Learned estimates of DFT results for known or invented materials (not calculations).

We ran ML-HSE06 hybrid DFT on a (112) slab of cadmium selenate (space group Cmcm) (from the bulk band edges) and found that its ionization potential is 9.16 eV. When a (010) slab of CsIOF<sub>4</sub> (space group Pnma) (from the bulk band edges) is calculated with ML-HSE06 hybrid DFT, the ionization potential is 8.70 eV. When the (10-11) surface of Mg2NbF6 (space group P-31m) (from the bulk band edges) is calculated with ML-HSE06 hybrid DFT, the ionization potential is 5.18 eV. We ran ML-HSE06 hybrid DFT on a (122) slab of Ba<sub>3</sub>MgO<sub>4</sub> (space group Pmmm) (from the bulk band edges) and found that its ionization potential is 3.62 eV. We ran ML-r2SCAN meta-GGA on a (001) slab of BaLaS<sub>2</sub>F (space group P4/nmm) (from the bulk band edges) and found that its ionization potential is 4.98 eV. When the (1-10) surface of Mg4ZrN4 (space group P-1) (from the bulk band edges) is calculated with ML-HSE06 hybrid DFT, the ionization potential is 4.50 eV. When a (10-1) slab of AsOF (space group P2<sub>1</sub>/c) (from the bulk band edges) is calculated with ML-HSE06 hybrid DFT, the ionization potential is 7.18 eV. When a (010) slab of GeRu<sub>2</sub>O<sub>7</sub> (space group C2/c) (from the bulk band edges) is calculated with ML-r²SCAN+U, the ionization potential is 7.13 eV.